Compound; Symmetry; Case; Method; Remark; Result
amorphous Sb22Ge6Si42Te30; -; -; ML-HSE; a learned potential made the glass; estimated E_g excluding tail states 1.44 eV
KCa7AlSn6Te7O42; P3; -; ML-r2SCAN+rVV10; -; shear modulus of elasticity 49.0 GPa
Cr2CN; P-6m2; -; ML-GGA-PBEsol; -; electrical resistivity at 300 K 9.3 μΩ cm
LiPtSn(0001) surface; R-3; -; ML-r2SCAN+rVV10; -; work function 3.54 eV
Lu3ThO5N; P-3m1; -; ML-HSE; -; optical permittivity ε_opt 4.54
orthorhombic LiGaS2(011) surface; -; -; ML-r2SCAN+D4; -; γ_surf 0.60 J/m^2
Pm-3m TmTl(100) on Im-3m W(100), fit 4; -; -; ML-r2SCAN+rVV10; this method failed a lab check; work of interfacial separation 4.11 J/m^2
ordered Hf0.75Ti0.25O2; P-1; Hf_Ti + Ti_Hf antisite pair, charge: 0; ML-r²SCAN; -; E_f (close antisite pair) -0.07 eV
KGa2Br7; Pna21; -; ML-HSE; -; estimated E_g 4.53 eV
LaScO3/BaTiO3 heterojunction on LaGa0.75Sc0.25O3(001); -; -; an ML model of a dielectric-dependent hybrid with spin–orbit coupling; this method failed a lab check; conduction-band offset (second layer minus the first layer) -2.83 eV
PbZr2GeO8; I-42m; (101) surface; ML-r²SCAN; -; ionisation energy 6.95 eV
Co55Si18B27 glass; -; -; ML-r²SCAN; "a learned potential made the glass; the modulus is about 15% above a fully relaxed glass's"; modulus of elasticity 208 GPa
MoFe2Rh5; I4/mmm; -; ML-r²SCAN; -; Drude plasma energy ħΩ_p 4.03 eV
SrTiO3(110)/Ni(111) interface; -; -; ML-r2SCAN+rVV10; this method failed a lab check; work of interfacial separation 1.64 J/m^2
ordered Sc2CTe0.5Se0.5; P-6m2; -; ML-r²SCAN; -; shear modulus of elasticity 76 GPa
KNbO3/LaGa0.5Y0.5O3 heterojunction on BaSnO3(001); -; -; an ML model of a dielectric-dependent hybrid with spin–orbit coupling; this method failed a lab check; valence-band offset (first layer minus the second layer) 0.37 eV